formula & symmetry & system & theory & remark & result \\
\hline
Tl in Al at 800 K & - & - & ML-r2SCAN meta-GGA & - & free energy change per solute atom on segregation from the bulk to grain boundaries -0.74 eV \\
a-Ni$_{0.65}$W$_{0.13}$B$_{0.12}$Ir$_{0.1}$ & - & - & ML-r2SCAN meta-GGA & a learned potential made the glass & density 12.38 g cm⁻³ \\
Hf$_6$PdTe$_5$ & #12 & - & ML-r2SCAN+rVV10 & - & enthalpy of formation -0.73 eV atom⁻¹ \\
Fr$_3$Al$_{12}$O$_4$N$_{10}$ & #111 & - & ML-r2SCAN+rVV10 & - & enthalpy of formation -1.82 eV atom⁻¹ \\
UPd6Pb & Fm-3m & - & ML-r2SCAN meta-GGA & - & enthalpy of formation -0.48 eV atom⁻¹ \\
CdZnSeS & #160 & sulfur antisite on the selenium site, optimal growth conditions for forming the defect & ML-r2SCAN with HSE06 band edges & further charges may be stable & energy of defect formation with the Fermi level at the gap centre -0.07 eV \\
amorphous Ta47Ba39Hf14 oxide & - & - & ML-r2SCAN+rVV10 & a learned potential made the glass & elastic modulus 63 GPa \\
Fe2PaO4 & C2/m & - & ML-r2SCAN+U & without LO-TO splitting & maximum zone-center phonon frequency (no LO-TO splitting) 612 cm^-1 \\
Pb$_2$CoTeO$_6$ & #148 & - & ML-HSE06 hybrid DFT & - & estimated energy band gap 3.34 eV \\
Ba$_x$Sr$_{1-x}$ZrO$_3$ (x = 0.5)/strontium zirconate heterostructure on PrScO$_3$(001) & - & - & an ML model of a dielectric-dependent hybrid with spin–orbit coupling & this method failed a lab check & valence band step from SrZrO$_3$ to Ba$_{0.5}$Sr$_{0.5}$ZrO$_3$ 0.05 eV \\
crystalline TaWAg$_2$/amorphous zirconia interface, with 2 O/nm² at the interface & - & - & ML-r2SCAN meta-GGA & a learned potential made the glass; this method failed a lab check & effective work function (EWF) 3.95 eV \\
CuSb$_4$Te$_7$ & #164 & - & ML-r2SCAN+rVV10 & - & plasma frequency ω$_p$ 1.91 eV \\
melt-quenched amorphous S$_{0.61}$Te$_{0.28}$Si$_{0.11}$ & - & - & ML-r2SCAN+rVV10 & a learned potential made the glass & energy of formation from the elements -0.12 eV atom⁻¹ \\
melt-quenched amorphous B$_{0.78}$Al$_{0.14}$Ti$_{0.05}$Si$_{0.03}$O$_{1.54}$ & - & - & ML-r2SCAN with HSE06's shift & a learned potential made the glass; this method failed a lab check & estimated Tauc gap 5.06 eV \\
β-(Al$_x$In$_{1-x}$)$_2$O$_3$ (x = 0.75)/β-Al$_{0.25}$In$_{0.25}$Ga$_{1.5}$O$_3$ heterostructure on β-Ga$_2$O$_3$($\bar{2}$01) & - & - & an ML model of a dielectric-dependent hybrid with spin–orbit coupling & this method failed a lab check & conduction band step from β-Al$_{1.5}$In$_{0.5}$O$_3$ to β-Al$_{0.25}$In$_{0.25}$Ga$_{1.5}$O$_3$ -0.89 eV \\
Ni$_3$Sn$_4$(001) on lanthanum oxyorthosilicate (100) & - & - & ML-r2SCAN+rVV10 & this method failed a lab check & work of separation (WoS) 0.91 J m⁻² \\